Machine-learning estimates, not calculations

Within ML-estimated r2SCAN+rVV10, hexagonal Mg(0001) with a L12 HfIr₃(111) overlayer is found to have a separation work of 3.06 J/m².